{"compound": "K(110) on LaAlO3(10−14) (rhombohedral perovskite structure)", "method": "ML-r2SCAN+rVV10 with HSE06 band edges", "electron barrier height [eV]": 0.5}